amorphous Ti80Ta20 oxide | ML-r2SCAN meta-GGA (remark: a learned potential made the glass) | total dielectric constant (electronic + ionic): 29
a-Si2SbSe7 | ML-r2SCAN meta-GGA (remark: a learned potential made the glass) | total dielectric constant (electronic + ionic): 9
amorphous zinc hafnium aluminum oxide (Zn0.48Hf0.43Al0.09O1.475) | ML-r2SCAN meta-GGA (remark: a learned potential made the glass) | total dielectric constant (electronic + ionic): 16
amorphous silicon gallium hafnium oxide (Si0.35Ga0.35Hf0.3O1.825) | ML-r2SCAN meta-GGA (remark: a learned potential made the glass) | total dielectric constant (electronic + ionic): 10
amorphous La56Si37Nb7 oxynitride with 53% N | ML-r2SCAN meta-GGA (remark: a learned potential made the glass) | total dielectric constant (electronic + ionic): 22
amorphous Ge17La11As3Se69 | ML-r2SCAN meta-GGA (remark: a learned potential made the glass) | total dielectric constant (electronic + ionic): 12
amorphous silicon calcium lanthanum oxide (Si0.64Ca0.27La0.09O1.685) | ML-r2SCAN meta-GGA (remark: a learned potential made the glass) | total dielectric constant (electronic + ionic): 8
amorphous Al50Hf39Te11 oxide | ML-r2SCAN meta-GGA (remark: a learned potential made the glass) | total dielectric constant (electronic + ionic): 14